{"formula": "double perovskite Ca2GaNbO6(010) surface", "xc": "ML-r²SCAN", "VBM depth below vacuum [eV]": 6.6}
{"formula": "orthorhombic MgBe4Zn4NiSe10(001) surface", "sg": "Amm2, #38", "xc": "ML-r²SCAN", "VBM depth below vacuum [eV]": 5.6}
{"formula": "rhombohedral MgZnAl4O8(10-11) surface", "sg": "R-3m, #166", "xc": "ML-r²SCAN", "VBM depth below vacuum [eV]": 5.5}
{"formula": "tetragonal TlNdTe4(001) surface", "sg": "P4/nbm, #125", "xc": "ML-r²SCAN+rVV10", "remark": "4f levels left out", "VBM depth below vacuum [eV]": 3.6}
{"formula": "monoclinic MoW2Se3S6(102) surface", "sg": "P21, #4", "xc": "ML-r²SCAN", "VBM depth below vacuum [eV]": 5.4}
{"formula": "monoclinic Fe2WO6(010) surface", "sg": "Cc, #9", "xc": "ML-r²SCAN+U+rVV10", "VBM depth below vacuum [eV]": 7.2}
{"formula": "SrCo4O8", "sg": "C2/m", "case": "(001) surface", "xc": "ML-r²SCAN", "VBM depth below vacuum [eV]": 2.1}
{"formula": "monoclinic Li2PdO3(113) surface", "sg": "C2/m, #12", "xc": "ML-r²SCAN", "VBM depth below vacuum [eV]": 5.5}
{"formula": "orthorhombic CaPuHfCO6(001) surface", "sg": "P212121, #19", "xc": "ML-r²SCAN+rVV10", "VBM depth below vacuum [eV]": 3.9}
{"formula": "monoclinic Sc3TaNb3GaSe4O12(010) surface", "sg": "P2/c, #13", "xc": "ML-r²SCAN+U", "VBM depth below vacuum [eV]": 6.1}
{"formula": "NaIn4Sb3Te2", "sg": "I-4m2", "case": "(105) surface", "xc": "ML-r²SCAN", "VBM depth below vacuum [eV]": 4.8}
{"formula": "monoclinic CdSnSbP(010) surface", "sg": "Cc, #9", "xc": "ML-r²SCAN+D4", "VBM depth below vacuum [eV]": 5.0}